Estimates, from a fitted model

ML-estimated atomic volume [Å³ per atom]
LaCo4B4 (P4_2/n), 10.88
Mg2Fe3Ge, 14.67
Zr0.95Ba0.05O2, 11.92
Gd3BiSe3, 28.2
AlGaTeSe6 (P-31c), 26.9
CaGaCdF7 (C2/c), 13.28
KNb(IrO3)3, 12.36
Tl2HgH2Br4O, 24.6
NaSb4F13, 16.09
C3Zr2Sb6 (I4/mmm), 21.0
Sr3LiOs2O9, 12.46
Na2HgBr2P2O12, 14.16
Zr0.85Ti0.15B12, 7.76
C5H5MnBr3O6, 14.54
In6LaCo3, 20.0
AgMoSeO7, 14.11
Cl3F (P-1), 24.4
Sn2AgPd, 20.4
CaNiBi, 22.8
AgIn2S3I, 26.7
Ba2Co2SbF7, 16.26
ZrNd3Sb5, 26.9
BGeTe, 21.6
Zr6AlSiC4, 15.22